Surrogate-model predictions

At the estimated HSE06 level, Y on Hf's site next to interstitial vanadium (V, which isn't a vacancy) in HfO2 (Pca21) shows a complex binding energy (energy cost of separating the pair) for neutral pair from neutral constituents of 4.04 eV.